Surrogate-model predictions

diamond, complex of Te at a C site and a C interstitial; surrogate HSE06; association energy for Te_C(+2) + C_i(0) → Te_C–C_i(+2) 1.6 eV
α-Al2O3, Se atom occupying an O site beside substitutional Fe on the Al sublattice; ML-HSE06; charge-neutral pair binding energy 0.62 eV
bixbyite In2O3, interstitial Be beside Mo at an In site; surrogate HSE06; binding energy of the pair in charge state +5 -1.96 eV
Cu2O (space group Pn-3m), Ga on Cu's site next to O on Cu's site; ML-predicted HSE06; pair binding energy for a Fermi level at the conduction band's bottom 0.63 eV
monoclinic ZrO2, tungsten on the zirconium site beside lanthanum substituting for zirconium; ML-estimated HSE06; charge-neutral pair binding energy 3.19 eV
wurtzite AlN, complex of carbon replacing an aluminum atom and a Na_i interstitial; surrogate HSE06; binding energy of the complex formed via C_Al(+1) + Na_i(+1) → C_Al–Na_i(+2) 0.23 eV
periclase (MgO), La atom occupying a Mg site next to a Li_i interstitial; estimated HSE06; binding energy (positive if they attract) (La_Mg(+1) + Li_i(+1) + 2 e⁻ → La_Mg–Li_i(0)) 0.15 eV
wurtzite GaN, nearest-neighbor pair of a Li atom at an interstitial site and a missing N atom; ML-estimated HSE06; binding energy with pair and constituents neutral 1.3 eV
monoclinic HfO2, Hf replacing an O atom paired with substitutional Sn on the Hf sublattice; ML-estimated HSE06; stabilization energy of the pair in Hf_O(-1) + Sn_Hf(-2) → Hf_O–Sn_Hf(-3) 1.3 eV
germanium, Si on Ge's site next to Zr on Ge's site; ML-estimated HSE06; neutral-state association energy 0.02 eV
hexagonal La2O3 (space group P-3m1), 1NN complex of the W-on-La substitution with Be occupying one La site; estimated HSE06; binding energy (positive if they attract) (Be_La(-1) + W_La(+3) → Be_La–W_La(+2)) 1.1 eV
SiGe, ordered as zinc blende (the real alloy is random), V_Ge-C_i pair; estimated HSE06; binding energy at E_F = mid-gap 3.09 eV